## Na3Ce3HfSe8 [R-3m]
ML-r2SCAN+rVV10 shifted to the HSE06 gap results
refractive index at 589 nm (across c): 2.45

## W2Te3 [C2/m]
ML-r2SCAN+rVV10 results
Poisson ratio: 0.254